monolayer hafnium disulfide contacted by tantalum carbide (100)
functional: ML-r2SCAN+rVV10
unrelaxed work of separation: 1.0 J/m²

C5F12BrB in P2_1/c, monoclinic
functional: ML-r2SCAN+rVV10
predicted band gap: 5.1 eV

ZnFeSi2O6 in C2/c, monoclinic, N_O defect
functional: ML-HSE06 hybrid DFT
remark: further charges may be stable
transition level above valence band (+1/0): 0.2 eV

AlxGa1−xAs (x = 0.25)/germanium heterostructure on In0.375Al0.625As(001)
functional: ML-HSE06 + spin-orbit coupling
remark: this method failed a lab check
electron barrier from the first layer into the second: -0.2 eV

Pb6TeO6F6 in R-3, rhombohedral
functional: ML-r2SCAN meta-GGA
electronic permittivity: 4.0

Na4CdGa12Sb6P4 in I-43m, cubic, temperature: 300
functional: ML-r2SCAN meta-GGA
mean lattice thermal conductivity with one isotope of each element at 300 K by the Boltzmann equation in r2SCAN: 1.9 W/(m K)

La12Ni6Al in Im-3, cubic, pair of La_Al and Al_La antisite defects, charge: 0
functional: ML-r2SCAN meta-GGA
energy to exchange two nearby atoms: 1.2 eV

silicon carbide (110) [F-43m] on cubic strontium stannate (100)
functional: ML-r2SCAN+rVV10 with HSE06 band edges
valence offset (film less substrate): 2.2 eV